Ho4Ni11Sn20: ML-estimated energy of formation = -0.46 eV/atom